Machine-learning estimates, not calculations

Crystal; Method; Remark; W_sep [J/m2]
V₃Sb (110) (Pm3̄n)/NaInSe₂ (101̄4) (R3̄m) interface; surrogate r2SCAN+rVV10; this method failed a lab check: work of separation; 2.7
Y₂BiO₂ (101) (I4/mmm)/Au (111) (Fm3̄m) interface; surrogate r2SCAN+rVV10; -; 1.3